formula; space group; functional; remark; result
Ba2Pt4InSn; P-3m1; ML-r²SCAN; -; electron-phonon resistivity at 300 K 18.9 μΩ cm
RuAgZn2; P4/mmm; ML-r²SCAN; -; ωp 5.05 eV
Y5Ge3 on top of ZnTe(001); -; ML-r2SCAN with HSE06 band edges; this method failed a lab check; barrier height ΦBn 0.73 eV
Cu(110) (Fm-3m) contact to Rb2Se(111) (Fm-3m), coincidence cell 2; -; ML-r2SCAN+rVV10 with HSE06 band edges; this method failed a lab check; barrier height ΦBn 0.35 eV